Properties predicted by machine learning (not calculations).

* Rb₂PbGe (C2, No. 5), (011) slab, from the bulk band edges: ML-HSE06 E_vac − E_CBM 1.43 eV
* B (boron) (Cmcm, No. 63), (130) slab, from the bulk band edges: ML-r2SCAN E_vac − E_CBM 3.41 eV
* BeMoO₄ (beryllium molybdate) (C2/m, No. 12), (110) slab, from the bulk band edges: ML-HSE06 E_vac − E_CBM 3.76 eV
* Cs2Sn(NO3)4 (P-1), (001) surface, from the bulk band edges: ML-HSE06 E_vac − E_CBM 2.33 eV
* MgTa2O6 (P42/mnm), (100) surface, from the bulk band edges: ML-r2SCAN E_vac − E_CBM 4.84 eV
* Ag₂InAlTe₄ (I4̄, No. 82), (110) slab, from the bulk band edges: ML-r²SCAN+rVV10 E_vac − E_CBM 4.25 eV
* SrGa(BO₃)F₂ (P6₃/m, No. 176), (101̄0) slab, from the bulk band edges: ML-r2SCAN E_vac − E_CBM 1.56 eV
* Be₄P₆N₁₂Se (I4̄3m, No. 217), (211) slab, from the bulk band edges: ML-r2SCAN E_vac − E_CBM 1.90 eV
* Mg₃Po₃Bi₄S₁₀ (P1̄, No. 2), (111̄) slab, from the bulk band edges: ML-r2SCAN E_vac − E_CBM 4.17 eV
* BaSrTeO₃ (C2/m, No. 12), (001) slab, from the bulk band edges: ML-HSE06 E_vac − E_CBM 1.21 eV
* WSiSe₄ (P6̄m2, No. 187), (0001) slab, from the bulk band edges: ML-r²SCAN+rVV10 E_vac − E_CBM 4.03 eV
* SrSe (strontium selenide) (Pm3̄m, No. 221), (111) slab, from the bulk band edges: ML-r²SCAN+rVV10 E_vac − E_CBM 2.27 eV
* PtGeTe (Pbca), (001) surface, from the bulk band edges: ML-HSE06 E_vac − E_CBM 4.66 eV
* NaHg₂InTe₄ (I4̄, No. 82), (102) slab, from the bulk band edges: ML-r²SCAN+rVV10 E_vac − E_CBM 4.67 eV
* Ag₂Ta₃O₅Cl₇ (C2/c, No. 15), (100) slab, from the bulk band edges: ML-r²SCAN+rVV10 E_vac − E_CBM 4.62 eV
* NaCu₃S₂ (I4̄2d, No. 122), (110) slab, from the bulk band edges: ML-r2SCAN E_vac − E_CBM 3.44 eV